Estimates, from a fitted model

compound | ML-estimated volume per atom [Å³]
Al<sub>2</sub>CdEu<sub>2</sub>Si<sub>3</sub> 22.2
Al<sub>3</sub>Si<sub>2</sub>Ni<sub>8</sub> 11.54
LiGaGe<sub>2</sub>O<sub>6</sub> 10.93
CsK<sub>2</sub>PrO<sub>2</sub> 32.1
CaB<sub>2</sub>Co<sub>2</sub> 12.49
RbH3C3SeN2O3 13.47
Na2Sb12S8I12O17 (P-1) 24.7
Fe<sub>2</sub>TiP<sub>12</sub> 14.50